Surrogate-model predictions

Crystal  Method  Remark  Work of interfacial separation [J/m²]
P4/mbm Nb3B2(100) on Pnnm Ti2Se(110)  estimated r2SCAN+rVV10  -  4.32
tetragonal MoO<sub>2</sub>(100) on top of monoclinic SnNb<sub>2</sub>O<sub>6</sub>(100)  estimated r2SCAN+rVV10  this method failed a lab check: work of separation  0.59
rhombohedral Te<sub>4</sub>O<sub>9</sub>(0001) on top of cubic K<sub>2</sub>Se(111)  estimated r2SCAN+rVV10  -  0.68
Pm-3m BaMoO3(100) on F-43m GaSb(100)  estimated r2SCAN+rVV10  this method failed a lab check: work of separation  0.95
Pnma P2O5(100) on Cmcm Al2TiO5(010)  estimated r2SCAN+rVV10  -  0.27
Pm-3m CuAu3(100) on P21/c NdS2(010)  estimated r2SCAN+rVV10  this method failed a lab check: work of separation  1.27
tetragonal Ta<sub>2</sub>Si(112) on top of orthorhombic IrSi(101)  estimated r2SCAN+rVV10  -  4.14
tetragonal Nb<sub>4</sub>N<sub>5</sub>(100) on top of rhombohedral Bi<sub>2</sub>Se<sub>3</sub>(0001)  estimated r2SCAN+rVV10  this method failed a lab check: work of separation  1.17
I-42d CdSnAs2(100) on Fm-3m LiBr(100)  estimated r2SCAN+rVV10  -  0.19
tetragonal NbRu(110) on top of cubic GaP(110)  estimated r2SCAN+rVV10  this method failed a lab check: work of separation  2.68
cubic ScRh<sub>3</sub>(100) on top of monoclinic Y<sub>2</sub>MoO<sub>6</sub>(100)  estimated r2SCAN+rVV10  this method failed a lab check: work of separation  2.18
P63mc MoN(10-11) on P42/mnm TaO2(101)  estimated r2SCAN+rVV10  -  2.78